Properties predicted by machine learning for known or invented materials (not first-principles results):

compound, symmetry, case, method, remark, result
monolayer InSe on Tl(10-10), -, -, ML-r2SCAN+rVV10 with HSE06 band edges, this method failed a lab check, electron barrier 0.07 eV
Rb5La3B2TeO13, "P-3m1, No. 164", -, ML-G0W0 with spin-orbit coupling, -, predicted band gap 5.23 eV
amorphous As23Se14Te63, -, -, ML-r2SCAN+rVV10, a learned potential made the glass, formation energy 0.10 eV/atom
Rh6Ir, "C2/c, No. 15", -, ML-r2SCAN meta-GGA, -, predicted band gap 0.00 eV
Na6Li4Cu5Sb5, I41md, -, ML-r2SCAN+rVV10, -, hole mass 0.46 m_e
ordered K1.5Rb1.5Ag4F12, "Pmma, No. 51", "V_Rb^{0}, under rubidium-rich conditions", ML-r2SCAN meta-GGA, -, defect formation energy 6.13 eV
Na6ZnO4, "P6_3mc, No. 186", -, ML-HSE06 hybrid DFT, -, electronic permittivity 2.81
BiMg2VN4, "Pmn2_1, No. 31", -, ML-r2SCAN meta-GGA, -, predicted band gap 2.01 eV
"Rh3Se8/silicon (110) Schottky junction, with F segregated at the interface", -, -, ML-r2SCAN with HSE06 band edges, this method failed a lab check, electron barrier 0.38 eV
PuIn2P2, "P6_3/mmc, No. 194", (10-10) facet, ML-RPBE, -, adsorption energy of N by RPBE 0.40 eV
Sc4NiGe2Pd, "R-3m, No. 166", -, ML-r2SCAN meta-GGA, -, energy of formation -0.79 eV per atom
1L-h-BN in contact with titanium ditelluride, -, -, ML-r2SCAN+rVV10 with HSE06 band edges, this method failed a lab check, electron barrier 3.83 eV
1L-WSSe (S side down) in contact with rhodium (110), -, -, ML-r2SCAN+rVV10, -, unrelaxed work of separation 1.63 J/m²
Y2GaGe, "Cmcm, No. 63", (150) facet, ML-r2SCAN meta-GGA, -, surface energy 1.09 J/m²
Sc2S3, "Fddd, No. 70", "(103) facet, from the bulk band edges", ML-HSE06 hybrid DFT, -, ionization potential 6.20 eV
Sr3Ti2Si4, "Cm, No. 8", -, "ML-r2SCAN, quasi-harmonic to first order", -, mean linear thermal expansion at 300 K by r2SCAN 11.8 10⁻⁶/K
Nb10Ni2Se17, "P6_3mc, No. 186", (10-10) facet, ML-r2SCAN+rVV10, -, surface energy 0.97 J/m²
amorphous B87Al8Mo5 oxide, -, -, ML-r2SCAN+rVV10, a learned potential made the glass, density 2.17 g/cm³
P63mc AlN(11-20) on Cc Cu2SnS3(010), -, -, ML-r2SCAN+rVV10 with HSE06 band edges, -, valence offset (film less substrate) -2.19 eV
La3Cu2Ag2P4, R-3m, -, ML-r2SCAN meta-GGA, -, plasma frequency 2.37 eV
zinc fluoride (110) with an iron (110) overlayer, -, -, ML-r2SCAN+rVV10 with HSE06 band edges, -, electron barrier 1.65 eV
Ag2AuAlO4, "P-4, No. 81", temperature: 300, ML-r2SCAN meta-GGA, -, mean lattice thermal conductivity with one isotope of each element at 300 K by the Boltzmann equation in r2SCAN 2.60 W/(m K)
Ba4OBr6, "P6_3mc, No. 186", -, ML-r2SCAN and r2SCAN+rVV10, -, static permittivity 7.9
La7Se10, "Cc, No. 9", -, ML-r2SCAN meta-GGA, -, shear modulus 27.3 GPa
"a-Si-Al-Ti-O-N (cation ratio Si:Al:Ti = 74:17:9, N/(N+O) = 0.38)", -, -, an ML model of a learned potential, -, density 2.74 g/cm³
Au3GaSe4, "I-42m, No. 121", (102) facet, ML-r2SCAN meta-GGA, -, work function 5.58 eV
Rb2Ba2SbP, P21/c, interstitial H, "an ML model of the study of a defect (r2SCAN+rVV10, against HSE06's band edges)", further charges may be stable, "defect's formation energy in mid-gap, under the growth that favours it 0.76 eV"
Ca2CoC2O7, "P-42_1m, No. 113", (100) facet, ML-r2SCAN meta-GGA, -, ionization potential 5.23 eV
Pt2SnS6, "C2/m, No. 12", H_i, ML-DD-RSH-CAM, further charges may be stable, transition level above valence band (+1/0) 1.27 eV
Al3Ru on amorphous Al2O3, -, -, ML-r2SCAN meta-GGA, a learned potential made the glass; this method failed a lab check, effective work function 3.63 eV
amorphous Fe71B26Zr3, -, -, ML-r2SCAN meta-GGA, a learned potential made the glass, density 7.21 g/cm³
"a-Si-Mg-B-O-N (cation ratio Si:Mg:B = 65:26:9, N/(N+O) = 0.05)", -, -, ML-r2SCAN meta-GGA, a learned potential made the glass, static dielectric constant 5.49